Machine-learning estimates, not calculations

When the Ti3Al(0001)/TaGe2(0001) interface is calculated with surrogate r2SCAN+rVV10, the interfacial work of separation is 4.5 J/m2.

We ran surrogate r2SCAN+rVV10 on the Ir(111)/NbB(001) interface and found that its interfacial work of separation is 5.1 J/m2.

When the PtGe2(010)/Yb(110) interface is calculated with surrogate r2SCAN+rVV10, the interfacial work of separation is 2.3 J/m2.

We ran surrogate r2SCAN+rVV10 on the Fe(100)/VIr3(100) interface and found that its interfacial work of separation is 5.4 J/m2.

We ran surrogate r2SCAN+rVV10 on the Ba2CaWO6(112)/LaYO3(100) interface and found that its interfacial work of separation is 2.3 J/m2.

We ran surrogate r2SCAN+rVV10 on Ir(001) on Nb-terminated NbB2(0001) (aluminium diboride structure) (remark: this method has passed no lab check, and failed one on pairs that react) and found that its interfacial work of separation is 7.2 J/m2.

When P213 RhSi(111) on Fm-3m Al(111) is calculated with surrogate r2SCAN+rVV10, the interfacial work of separation is 3.4 J/m2.

We ran surrogate r2SCAN+rVV10 on W(110) on Li2SiO3(100) (lithium metasilicate structure) (remark: this method failed a lab check: a work of adhesion's change between two substrates) and found that its interfacial work of separation is 0.8 J/m2.

When the TaAs2(20-1)/PbS(100) interface is calculated with surrogate r2SCAN+rVV10 (remark: this method failed a lab check: work of separation), the interfacial work of separation is 0.7 J/m2.

We ran surrogate r2SCAN+rVV10 on the PtCoO2(0001)/RhF3(10-14) interface (remark: this method failed a lab check: work of separation) and found that its interfacial work of separation is 3.5 J/m2.

We ran surrogate r2SCAN+rVV10 on the Nb5Te4(110)/CaAg(010) interface and found that its interfacial work of separation is 0.9 J/m2.

When the TiAl3(001)/BaPd(111) interface is calculated with surrogate r2SCAN+rVV10, the interfacial work of separation is 2.3 J/m2.

We ran surrogate r2SCAN+rVV10 on the NbAs(001)/CdCN2(11-20) interface (remark: this method failed a lab check: work of separation) and found that its interfacial work of separation is 2.3 J/m2.

We ran surrogate r2SCAN+rVV10 on the NbGa3(101)/Mo5Si3(100) interface and found that its interfacial work of separation is 4 J/m2.

We ran surrogate r2SCAN+rVV10 on the FeAl3Si2(001)/Be(10-10) interface and found that its interfacial work of separation is 2.5 J/m2.

When the Rh(100)/Ta4AlC3(0001) interface is calculated with surrogate r2SCAN+rVV10, the interfacial work of separation is 6.4 J/m2.